About these data: all values are estimated by a machine-learned model of the named method and are neither calculated nor measured. Some random noise has been added.

For the segregation energy (dopant energy at the best interface site minus that inside the semiconductor) of the YGa/Si(111) heterointerface hosting an interstitial Ta atom (remark: an idealized interface), ML-estimated DFT (r2SCAN) yields -3.0 eV.
Entry for interstitial W at an interface site in the V3Ge/Si(110) stack (remark: an idealized interface): ML-estimated DFT (r2SCAN) bulk-to-interface transfer energy (dopant energy at the best interface site minus that in the semiconductor) = -3.1 eV.
ML-estimated DFT (r2SCAN) | a single S interstitial at the boundary between SiGe(110) and a film of Pd (remark: an idealized interface) | best-site segregation energy (interface minus semiconductor interior) | about -1.8 eV
The segregation energy (minimum dopant energy over interface sites minus its energy within the semiconductor) that ML-estimated DFT (r2SCAN) assigns to the In/Si(110) interface with a single B interstitial (remark: an idealized interface) is -2.6 eV.
Applied to the Sc5Si3/Ge(001) interface with the C_Ge substitutional defect (remark: an idealized interface), ML-estimated DFT (r2SCAN) gives the best-site segregation energy as -1.1 eV.
Property: bulk-to-interface transfer energy (dopant energy at the best interface site minus that in the semiconductor); system: Sn on a host lattice site placed at the YSb (rock salt)-on-SiGe(110) interface (remark: an idealized interface); ML-estimated DFT (r2SCAN) value: -0.8 eV.
According to ML-estimated DFT (r2SCAN), the segregation energy for the Ca5Ge3/Si(110) interface with the Sb-on-Si substitution (remark: an idealized interface) equals about -1.32 eV.
ML-estimated DFT (r2SCAN) segregation energy for one S atom in place of a host Si atom located at the SiGe(110)/YSi boundary (remark: an idealized interface): -2.40 eV.
The ML-estimated DFT (r2SCAN) prediction for the dopant segregation energy (positive if the dopant prefers the semiconductor interior to every interface site) of an extra Co atom between lattice sites at the interface of Si(110) with an overlayer of YZn3 (relaxed from COD 2106397) (remark: an idealized interface) is -1.4 eV.
For Ge on the Si sublattice in the interfacial region of TiRh3/Si(001) (remark: an idealized interface), we find the ML-estimated DFT (r2SCAN) interfacial dopant segregation energy to be about 0.10 eV.
At the ML-estimated DFT (r2SCAN) level, the segregation energy (final minus initial energy as the dopant leaves the semiconductor interior for the best interface site) for a single C atom replacing Si at the interface between Zr5Ge3 (Mn5Si3 type) and Si(111) (remark: an idealized interface) is about -1.4 eV.
For S on a host lattice site at the interface that SiGe(001) forms with Hf2Si (remark: an idealized interface), the dopant segregation energy (positive if the dopant prefers the semiconductor interior to every interface site) at the ML-estimated DFT (r2SCAN) level of theory is -3.3 eV.
The ML-estimated DFT (r2SCAN) data give the segregation energy per dopant atom for the Nb3Ge/Si(001) interface with an extra Sc atom between lattice sites (remark: an idealized interface) as about -3.0 eV.
The predicted segregation energy (minimum dopant energy over interface sites minus its energy within the semiconductor) for a substitutional In atom at the interface that Si(001) forms with Au (remark: an idealized interface), using ML-estimated DFT (r2SCAN), is -1.4 eV.
What does ML-estimated DFT (r2SCAN) give for the dopant segregation energy (positive if the dopant prefers the semiconductor interior to every interface site) of one F atom in an interstitial position at the interface of WGe2 on Ge(111) (remark: an idealized interface)? -0.1 eV.
